Estimates, from a fitted model

Columns: ML-estimated shear modulus [gigapascals]; ML-estimated compression modulus [GPa]; ML-estimated Debye θ [K]
Mg3Te2 is 17.2 39.0 230
SrPO3 (#14) is 34.3 68 400
CdInNiS3 is 21.8 61 230
Ti6AlSiN4 is 127 207 720
Ti3Ni2 is 59 153 400
Mo2FeGe is 112 219 470
Sr2NdTl is 13.5 25.9 160
Al6As is 36.2 75 410
CaGeAs2 is 19.8 48.0 240
Sm2Hf2O7 is 94 175 460
GdMnGe4 is 58 89 320
Dy4Ca3O9 is 64 123 410
CdSe0.97S0.03 (#186) is 15.6 53 180
Mn2AlPtN3 is 86 162 450
As2S is 10.4 13.3 190
PPb2ClO7 is 17.6 44.1 220